Estimated by a model fitted to DFT

Task: estimate the surrogate r2SCAN+rVV10 result for a film of Pm$\bar{3}$m ZrRh$_3$(100) on Pnma NiGe(001).
Answer: interfacial work of separation 3.88 J/m^2

Q: What does surrogate r2SCAN+rVV10 give for Im-3m Na(100) on Pn-3m Cu2O(110) (remark: this method failed a lab check: work of separation)?
A: The interfacial work of separation is 1.38 J/m^2.

Task: estimate the surrogate r2SCAN+rVV10 result for a film of Fd$\bar{3}$m LuIr$_2$(111) on I4$_1$/amd NbBO$_4$(110) (remark: this method failed a lab check: work of separation).
Answer: interfacial work of separation 2.87 J/m^2

Task: estimate the surrogate r2SCAN+rVV10 result for a film of P$\bar{6}$m2 WC(10$\bar{1}$0) on I4mm BaSrTi$_2$O$_6$(110) [perovskite (100)] (remark: this method failed a lab check: work of separation).
Answer: interfacial work of separation 1.24 J/m^2

Q: What does surrogate r2SCAN+rVV10 give for R-3c Ni3C(11-23) on I41/amd YSi2(103)?
A: The interfacial work of separation is 3.41 J/m^2.

Task: estimate the surrogate r2SCAN+rVV10 result for P-3m1 CaMg2N2(0001) on Fm-3m KI(100).
Answer: interfacial work of separation 0.27 J/m^2

Task: estimate the surrogate r2SCAN+rVV10 result for a film of Im$\bar{3}$m Li(100) on P4$_2$/mmc PtS(101) (remark: this method failed a lab check: work of separation).
Answer: interfacial work of separation 2.74 J/m^2

Q: What does surrogate r2SCAN+rVV10 give for a film of P6/mmm YCo$_5$(10$\bar{1}$0) on I4/mmm MoSi$_2$(101)?
A: The interfacial work of separation is 4.59 J/m^2.